Estimated by a model fitted to DFT

formula; system; functional; result
rock-salt MgO; C on the O sublattice with substitutional Be on the Mg site as its nearest neighbour; surrogate HSE06; binding energy associated with Be_Mg(0) + C_O(+4) → Be_Mg–C_O(+4) 2.94 eV
4H-SiC; Te_C substitutional defect immediately neighbouring Ge occupying one Si site; estimated HSE06; binding energy in the neutral charge state -0.04 eV